formula; symmetry; functional; Debye temperature (ΘD) [K]
LaRhPt2; R-3m; ML-DFT (r2SCAN); 264
Sr2ZnSn7; P-4m2; ML-DFT (r2SCAN); 112